# ML estimates for known or invented materials

ML-r2SCAN gives glassy 76.5ZnO-23.5P2O5 (mol%) (remark: a learned potential made the glass) a low-frequency dielectric constant of 8.7.